Estimated by a model fitted to DFT

hexagonal Ti (0001) with an orthorhombic NiGe (001) overlayer by ML-r²SCAN+rVV10 => work of separation 3.8 J/m²
cubic Rb₂O (110) with a cubic KBr (100) overlayer by ML-r²SCAN+rVV10 => work of separation 0.4 J/m²
Cmcm TlI(010) on R-3c AlF3(01-12) by ML-r²SCAN+rVV10 => work of separation 0.2 J/m²
Sb(0001) on CeO2(110) (fluorite structure) by ML-r²SCAN+rVV10 (remark: this method failed a lab check: a work of adhesion's change between two substrates) => work of separation 0.4 J/m²